Estimates from a network trained on simulations for materials that may not exist (not simulated directly):

monoclinic CaGaGe in C2/m, (001) slab; ML-BEEF-vdW, on RPBE's structures; adsorption energy ΔE_H calculated with the BEEF-vdW functional: -0.03 eV
β-AlxIn1−xGaO3 (x = 0.75)/β-Al1.5In0.25Ga0.25O3 heterostructure, strained to β-Al0.5Ga1.5O3 (−201); an ML model of a dielectric-dependent hybrid with spin–orbit coupling (remark: this method failed a lab check); CBM of β-Al1.5In0.25Ga0.25O3 relative to β-Al0.75In0.25GaO3: 0.50 eV
Cu3Au(111) on a TiSi-terminated Mn5Si3-type Ti5Si3(10−11) substrate; ML-r2SCAN+rVV10 (remark: this method failed a lab check); interface separation energy: 3.03 J/m²
Re(0001) on a rock salt-type BaO(110) substrate; ML-r2SCAN+rVV10 (remark: this method failed a lab check); interface separation energy: 1.39 J/m²
monoclinic CaFeO2 in P2_1/m, (10-1) slab; ML-r2SCAN+U; ionization potential: 3.25 eV
AgSbO3/SrxPb1−xHfO3 (x = 0.5) heterostructure, strained to Sr0.5Pb0.5ZrO3 (001); an ML model of a dielectric-dependent hybrid with spin–orbit coupling (remark: this method failed a lab check); VBM of AgSbO3 relative to Sr0.5Pb0.5HfO3: -0.19 eV
Tl3Mg2US6 in C2/m; ML-DFT-r2SCAN; average electron effective mass: 4.6 m_e
Fm-3m Al(100) on P63/mmc MoTe2(0001), fit 2; ML-r2SCAN+rVV10 with HSE06 band edges (remark: this method failed a lab check); electron barrier height: 0.41 eV
ZnMg3Te4 in P-43m, Te on Zn's site; ML-r2SCAN with HSE06 band edges (remark: further charges may be stable); (0/-1) charge transition level above the VBM: 1.86 eV
orthorhombic Zr4Sc4Ag2PdRh in Cmmm; ML-DFT-r2SCAN; intrinsic resistivity at 300 K: 57 uOhm cm
tetragonal BeZnSn2As4 in I-4; ML-DFT-r2SCAN; estimated electronic band gap: 0.74 eV
GaAs/GaAs0.75Sb0.25 on In0.0625Ga0.9375As(001); ML-HSE06 with spin–orbit coupling (remark: this method failed a lab check); CBM of GaAs0.75Sb0.25 relative to GaAs: 0.03 eV
trigonal Ba2Ge4BiSbS6O9 in P-31c, 300 K; ML-DFT-r2SCAN; isotopically pure κph: 0.89 W/m·K
La(111) on SiO2(0001) (quartz structure); ML-r2SCAN+rVV10 (remark: this method failed a lab check); interface separation energy: 0.37 J/m²
orthorhombic Ra5SrO6 in Cccm, migration of the Ra interstitial, ion charge: 2, path: the easiest; ML-r2SCAN on a learned potential's paths; diffusion energy barrier: 0.46 eV
orthorhombic Ba3Co3Au in Cmcm, (100) slab; ML-DFT-r2SCAN; WF: 2.19 eV
non-crystalline Ge23Sn14Te56S7; ML-r2SCAN with HSE06's shift (remark: a learned potential made the glass; this method failed a lab check); estimated Tauc gap: 0.39 eV
CdxMg1−xTe (x = 0.0625)/Cd0.875Mg0.125Se0.25Te0.75 heterostructure, strained to Cd0.0625Mg0.9375Te (001); ML-HSE06 with spin–orbit coupling (remark: this method failed a lab check); VBM of Cd0.0625Mg0.9375Te relative to Cd0.875Mg0.125Se0.25Te0.75: -0.46 eV
film of LiBr(100) on YSF(0001); ML-r2SCAN+rVV10 with HSE06 band edges; VBM of LiBr relative to YSF: -0.28 eV
PtSi(101) grown on Sm2O2Te(103); ML-r2SCAN+rVV10 (remark: this method failed a lab check); work of separation per unit area: 1.32 J/m²
AlAs1−xSbx (x = 0.25)/In0.6875Ga0.3125As0.6875P0.3125 heterostructure, strained to In0.25Ga0.75As (001); ML-HSE06 with spin–orbit coupling (remark: this method failed a lab check); CBM of In0.6875Ga0.3125As0.6875P0.3125 relative to AlAs0.75Sb0.25: -0.61 eV
tetragonal SrHg2CdSe4 in I-42m; ML-r2SCAN and r2SCAN+rVV10; static εr: 17.4
Si1−xGex (x = 0.28125)/Si1−xSnx (x = 0.09375) heterostructure, strained to Ge (001); ML-HSE06 with spin–orbit coupling (remark: this method failed a lab check); CBM of Si0.90625Sn0.09375 relative to Si0.71875Ge0.28125: -0.02 eV
monoclinic FrCuPO4 in C2/c; ML-r2SCAN+U; formation enthalpy: -2.06 eV per atom